compound & symmetry & functional & shear modulus [GPa] \\
\hline
Zr4WMo7O32 & P1 & ML-r²SCAN & 28.4 \\